Estimated by a model fitted to DFT

- 4H-SiC, one As atom in place of a host C atom immediately neighbouring an extra O atom between lattice sites: ML-predicted HSE06 (remark: shallow levels aren't counted) transition level for +1/-1 relative to the VBM 1.96 eV